Estimated by a model fitted to DFT

We ran ML-estimated r2SCAN+rVV10 on F-43m AlAs(110) on P4/nmm LaSF(001) and found that its interface separation energy is 0.51 J m-2.
When rhombohedral PtCoO₂ (011̄2) on top of cubic GeTe (110) is calculated with ML-estimated r2SCAN+rVV10 (remark: this method failed a lab check: work of separation), the interface separation energy is 1.14 J m-2.